# Approximate values from a learned model for possibly hypothetical materials (not simulated directly)

formula, symmetry, method, absorptive part of the interband relative permittivity at 1.25 eV
orthorhombic Al4NiSc5, #71, ML-r²SCAN, 26.1
Sr15AlZn2Ag4, Pc, ML-r²SCAN, 21.7
tetragonal Au9Pt3Cu3In3Ba5, #123, ML-r²SCAN, 20.8
orthorhombic AuPdZr2, #38, ML-r²SCAN, 31.0
orthorhombic Ga6Zn6La, #71, ML-r²SCAN, 66
Zn13Al16, I-43m, ML-r²SCAN, 75
Sr2CaCrO6, P4/mmm, ML-r2SCAN+U, 2.46
orthorhombic GaAg2CdSr, #44, ML-r²SCAN, 26.1